compound  symmetry  system  method  remark  result
amorphous germanium-arsenic-selenium-sulfur (28 at.% Ge, 26 at.% As, 9 at.% Se and 37 at.% S)  -  -  ML-r2SCAN+D3  a learned potential made the glass  predicted bandgap without tail states 1.67 eV
Fe7C3  Pnma  C migration by the vacancy mechanism, path: the easiest  ML-r2SCAN on a learned potential's paths  -  Em 1.44 eV
Bi(0001) on a X2 oxyorthosilicate-type Y₂SiO₅(1̄11) substrate  -  -  ML-r2SCAN+rVV10  this method failed a lab check  work of separation (WoS) 0.42 J m-2
cobalt-iron-zirconium-boron glass (65 at.% Co, 8 at.% Fe, 6 at.% Zr and 21 at.% B)  -  -  ML-r²SCAN  a learned potential made the glass  volumetric mass density 8.06 g cm⁻³
tetragonal SrSi₂(101) surface  No. 141  -  ML-r²SCAN  -  surface energy 0.76 J m-2
Fr3KCd2F9  P-1  -  ML-r²SCAN  -  predicted band-gap energy 0.00 eV
2L-CrTe₃  -  -  ML-r2SCAN+rVV10  this method failed a lab check  interlayer separation energy 0.417 J m-2
orthorhombic Ga₄YCa(150) surface  No. 63  -  ML-r²SCAN  -  electron work function 3.66 eV
trigonal ZrNiTeO₆  No. 163  -  ML-HSE  -  electronic contribution to the dielectric constant 4.01
gallium in iridium at 900 K  -  -  ML-r²SCAN  -  grain boundary segregation free energy -0.40 eV
Zn(0001) on Sr-ended SrSnO3(010) (orthorhombic perovskite structure)  -  -  ML-r2SCAN+rVV10  this method failed a lab check  work of separation (WoS) 0.75 J m-2
amorphous selenium-sulfur (42 at.% Se and 58 at.% S)  -  -  ML-r2SCAN+D3  a learned potential made the glass  formation energy 0.06 eV/atom
orthorhombic WY₂O₆  No. 19  hydrogen-for-oxygen substitution  ML-HSE  further charges may be stable  transition level ε(0/+1) measured from the VBM 4.02 eV
2L-LiPH₂O₂  -  -  ML-r2SCAN+rVV10  this method failed a lab check  interlayer separation energy 0.153 J m-2
ScPd2Zn  Fm-3m  (111) surface  ML-r²SCAN  -  surface energy 1.53 J m-2
trigonal La₂O₃  No. 164  magnesium-for-lanthanum substitution  ML-PBE0  further charges may be stable  transition level ε(0/+1) measured from the VBM 1.03 eV
MgCr3S4  C2/c  Pd on Mg's site  ML-DD-RSH-CAM  further charges may be stable  transition level ε(-1/0) measured from the VBM 1.57 eV
Zn0.125Cd0.625Mg0.25Te/In0.8125Ga0.1875Sb on In0.9375Ga0.0625Sb(001)  -  -  ML-HSE06 + SOC  this method failed a lab check  ΔEc (second layer relative to the first layer) -0.76 eV
a-SiO₂/a-HfO₂ interface with B–Sn oxide interlayer (cation ratio 50:50)  -  -  ML-r²SCAN  a learned potential made the glass; this method failed a lab check; the HfO2 is largely crystalline  gate threshold voltage shift -0.084 V
monoclinic PdSi₂₃O₄₈(100) surface  No. 5  -  ML-r²SCAN  -  ionization potential 7.00 eV
Fm-3m Au(111) on C2/m AlVO4(001)  -  -  ML-r2SCAN+rVV10 with HSE06 band edges  this method failed a lab check  Schottky barrier Φn 0.51 eV
CsLiNpSe3  Cmcm  (100) surface  ML-r2SCAN+rVV10  -  surface energy 0.53 J m-2
amorphous SiO2/HfO2 with an oxide layer of 75% W and 25% Sn  -  -  ML-r²SCAN  a learned potential made the glass; this method failed a lab check; the HfO2 is largely crystalline  gate threshold voltage shift -0.245 V
amorphous Al₂₄.₄Ca₁₀.₄Ta₅.₂O₆₀  -  -  ML-r²SCAN  a learned potential made the glass  static k value 10.8
monoclinic As₇TeO₂₀  No. 5  -  ML-r²SCAN  -  mh* 7.1 mₑ
bilayer NbNi2Te2  -  -  ML-r2SCAN+rVV10  this method failed a lab check  interlayer separation energy 0.376 J m-2
hexagonal SnCsSb  No. 186  selenium-for-antimony substitution, at the chemical potential limit most favorable to the defect  ML-r2SCAN+rVV10 with HSE06 band edges  further charges may be stable  midgap formation energy 1.37 eV
amorphous B₁₃.₉Nb₉.₉Ti₆.₅Zr₃.₇O₆₆  -  -  ML-r²SCAN  a learned potential made the glass  static k value 14.2
trigonal RhBi₃Pt₂Te₉  No. 157  -  ML-r2SCAN+rVV10  -  modulus of elasticity in shear 22.3 GPa
tetragonal GaTlS₂  No. 140  -  ML-r2SCAN+rVV10  -  formation energy from the elements -0.73 eV/atom
amorphous germanium-silicon-sulfur (47 at.% Ge, 16 at.% Si and 37 at.% S)  -  -  ML-r2SCAN with HSE06's shift  a learned potential made the glass; this method failed a lab check  predicted optical band gap (Tauc) 0.87 eV
orthorhombic Ga₂ScN₃  No. 44  -  ML-r²SCAN  -  static k value 11.6